Properties predicted by machine learning for materials that may not exist (not first-principles results)

trigonal As7I3 in P-3, No. 147; ML-r2SCAN+rVV10; formation energy: -0.06 eV per atom
triclinic CoCuRbSiTe4 in P-1, No. 2, antisite rubidium on the cobalt sublattice; ML-HSE06 hybrid DFT (remark: further charges may be stable); transition level above valence band (0/-1): 0.53 eV
monoclinic CaK2Br4 in P2_1/m, No. 11; ML-HSE06 hybrid DFT; estimated band gap: 5.51 eV
cubic TaCoCa2O6 in P-43n, No. 218; ML-r2SCAN meta-GGA; electronic permittivity by r2SCAN: 5.77
melt-quenched amorphous Se68Sb32; ML-r2SCAN+D3 (remark: a learned potential made the glass); formation energy: -0.12 eV/atom
monoclinic CrCaO4(010) surface in P2/c, No. 13; ML-r2SCAN meta-GGA; ionization energy: 7.45 eV
interface of Al0.0625Ga0.9375As0.4375P0.5625 with Ga0.8125In0.1875As grown on Ge(110); ML-HSE06 with spin–orbit coupling (remark: this method failed a lab check); electron barrier from the first layer into the second: -0.37 eV
hexagonal Re3MnEu2O9(10-10) surface in P6_3/mmc, No. 194; ML-r2SCAN meta-GGA; surface energy: 1.34 J/m²
rhombohedral Sn2Ni2TiMg in R3m, No. 160; ML-r2SCAN meta-GGA; plasma frequency: 3.35 eV
trigonal Nb2Sr3S7 in P321, No. 150; ML-r2SCAN+rVV10; bulk modulus: 58 GPa
Mg3MoN4 in Pmn21, interstitial N; ML-DD-RSH-CAM (remark: further charges may be stable); transition level above valence band (0/-1): 3.40 eV
Ba9Ca8Er4Te3 in P-6c2, (11-20) surface; ML-r2SCAN+rVV10; surface energy: 0.52 J/m²
fcc Pt(110)/orthorhombic PtO2(100); ML-r2SCAN+rVV10 with HSE06 band edges (remark: this method failed a lab check); electron barrier: 1.01 eV
melt-quenched amorphous Ta2O5-La2O3-Al2O3 (molar ratio 38:32:30); ML-r2SCAN meta-GGA (remark: a learned potential made the glass); formation energy: -3.28 eV/atom
tetragonal CdSr5Te4O22 in I4_1/a, No. 88; ML-r2SCAN meta-GGA; shear modulus: 31.3 GPa
GaTi2N MAX phase, nitrogen vacancy hopping, path: the easiest; ML-r2SCAN on a learned potential's paths; migration barrier: 3.60 eV
CdSe/In0.4375Ga0.5625Sb on InAs(110); ML-HSE06 with spin–orbit coupling (remark: this method failed a lab check); hole barrier from the first layer into the second: -1.66 eV
monoclinic RhAg2NiCrO2F8(010) surface in Cc, No. 9, from the bulk band edges; ML-r2SCAN+U; ionization energy: 6.55 eV
interface of In0.8125Ga0.1875As0.8125Sb0.1875 with In0.9375Al0.0625As0.6875Sb0.3125 grown on InP(001); ML-HSE06 with spin–orbit coupling (remark: this method failed a lab check); electron barrier from the first layer into the second: 0.12 eV
Au, dilute limit of Sr doping; ML-r2SCAN meta-GGA; heat of solution from its element: -1.39 eV
interface of GaSb0.75As0.25 with GaSb0.5625As0.4375 grown on InP(110); ML-HSE06 with spin–orbit coupling (remark: this method failed a lab check); electron barrier from the first layer into the second: -0.16 eV
cubic Pt2NiS4 in Fd-3m, No. 227; ML-HSE06 hybrid DFT; estimated band gap: 0.29 eV
orthorhombic PdCa7Sr8O16 in Cmcm, No. 63; ML-r2SCAN meta-GGA; static dielectric constant: 16.5
InSeBr in P3m1, (11-20) surface; ML-r2SCAN+rVV10; surface energy: 0.45 J/m²